Estimated by a model fitted to DFT

Ta on Zn's site next to a vacancy of O in wurtzite ZnO was studied in ML-predicted HSE06, where its binding energy (positive if they attract) (Ta_Zn(+3) + v_O(0) → Ta_Zn–v_O(+3)) equals -0.06 eV.

Within surrogate HSE06, a complex of the Ag-on-In substitution and the Te-on-P substitution at nearest-neighbour separation in zinc-blende InP (F-43m) is found to have a binding energy (positive if they attract) (between neutral defects) of 1.75 eV.

Within surrogate HSE06, a complex of substitutional C on the O site and a single Cl atom replacing O at nearest-neighbour separation in rutile SnO2 is found to have a binding energy (positive if they attract) (between neutral defects) of 1.45 eV.

Within surrogate HSE06, Mg on Hf's site next to Zn on Hf's site in HfZrO4 (Pc) (an ordered alloy) is found to have a pair binding energy (Mg_Hf(0) + Zn_Hf(-1) → Mg_Hf–Zn_Hf(-1)) of 1.3 eV.

Within estimated HSE06, a complex of Ag replacing a Si atom and a Cl_i interstitial in Si-I is found to have a binding energy, neutral complex from neutral partners of 1.56 eV.

F on O's site next to S on O's site in InGaZnO4 (P2/m) (an ordered alloy) was studied in ML-HSE06, where its energy lowering upon pairing, F_O(+1) + S_O(0) → F_O–S_O(+1) equals 0.17 eV.

Within ML-predicted HSE06, an extra, interstitial K atom beside interstitial H in α-quartz SiO2 is found to have a fixed-charge binding energy for H_i(+1) + K_i(+1) → H_i–K_i(+2) of -0.99 eV.

The Ag_Ca-F_i pair in α-CaF2 was studied in estimated HSE06, where its binding energy, neutral complex from neutral partners equals 0.75 eV.